At the ML-r2SCAN meta-GGA level, Ti9Ir3Se2N4 in Fmm2 shows a sunlight absorbed by an opaque piece of 42.7 %.
At the ML-r2SCAN meta-GGA level, SrBi(SeO3)2Cl in Cmc21 shows an electron polaron binding of 214 meV.
According to ML-r2SCAN meta-GGA, RbScP2O7 in C2 has a r2SCAN gap without the coupling of 5.38 eV.
According to ML-HSE06 hybrid DFT, AuScTeO6 in P42nm has an electronic polarisability of 15.1 Å³ per formula unit.
At the ML-HSE06+SOC level, GaAs0.5Sb0.5/Cd0.5Mg0.5S0.3125Se0.6875 on InAs(001) shows an estimated second layer's gap of 2.33 eV.
According to ML-r2SCAN meta-GGA, Fe5Al2Si (iron aluminum silicide) in C2/c has a states at Fermi level of 0.535 per eV per atom.
At the ML-r2SCAN meta-GGA level, Li3Ca2NbN4 (lithium calcium niobium nitride) in Pnnm shows an estimated least direct gap slope with log volume of -0.36 eV.
According to ML-r²SCAN+rVV10 shifted to the HSE06 gap, NaK2BSe3 in Pmmn has an efficiency of an ideal solar cell 0.5 μm thick by direct absorption of 1.5 %.